{"formula": "SnVAsO6", "sg": "#102", "case": "at 300 K", "xc": "ML-r2SCAN+U", "median phonon mean free path for heat conduction [nm]": 54}
{"formula": "Bi2Se2Te", "sg": "#160", "case": "at 300 K", "xc": "ML-r2SCAN+rVV10", "median phonon mean free path for heat conduction [nm]": 31.7}
{"formula": "Ca3Cu2O4F2", "sg": "#139", "case": "at 300 K", "xc": "ML-r²SCAN", "median phonon mean free path for heat conduction [nm]": 5.4}
{"formula": "boron monophosphide", "sg": "#216", "case": "at 300 K", "xc": "ML-r²SCAN", "median phonon mean free path for heat conduction [nm]": 520}
{"formula": "ordered BaTe0.8Se0.2", "sg": "#139", "case": "at 300 K", "xc": "ML-r2SCAN+rVV10", "median phonon mean free path for heat conduction [nm]": 25.7}
{"formula": "SrMg2As2", "sg": "#164", "case": "at 300 K", "xc": "ML-r2SCAN+rVV10", "median phonon mean free path for heat conduction [nm]": 37}
{"formula": "Ga5As3S3", "sg": "#25", "case": "at 300 K", "xc": "ML-r2SCAN+rVV10", "median phonon mean free path for heat conduction [nm]": 123}
{"formula": "Ca3MnTi2O9", "sg": "#164", "case": "at 300 K", "xc": "ML-r2SCAN+U", "median phonon mean free path for heat conduction [nm]": 2.72}
{"formula": "Lu2MgSnO6", "sg": "#1", "case": "at 300 K", "xc": "ML-r²SCAN", "median phonon mean free path for heat conduction [nm]": 102}
{"formula": "BaAgAuPbSe4", "sg": "#5", "case": "at 300 K", "xc": "ML-r2SCAN+rVV10", "median phonon mean free path for heat conduction [nm]": 9.7}
{"formula": "BaAl2Te4", "sg": "#125", "case": "at 300 K", "xc": "ML-r2SCAN+rVV10", "median phonon mean free path for heat conduction [nm]": 25.9}
{"formula": "KSrF3", "sg": "#12", "case": "at 300 K", "xc": "ML-r2SCAN+U", "median phonon mean free path for heat conduction [nm]": 11.8}
{"formula": "CeNb2O7", "sg": "#12", "case": "at 300 K", "xc": "ML-r²SCAN", "median phonon mean free path for heat conduction [nm]": 6.5}
{"formula": "BaCaBeSbP", "sg": "Cmc21", "case": "at 300 K", "xc": "ML-r2SCAN+rVV10", "median phonon mean free path for heat conduction [nm]": 28.6}
{"formula": "W3Pt3Sb4", "sg": "#220", "case": "at 300 K", "xc": "ML-r²SCAN", "median phonon mean free path for heat conduction [nm]": 57}
{"formula": "V2O3Br", "sg": "#74", "case": "at 300 K", "xc": "ML-r2SCAN+U", "median phonon mean free path for heat conduction [nm]": 35.7}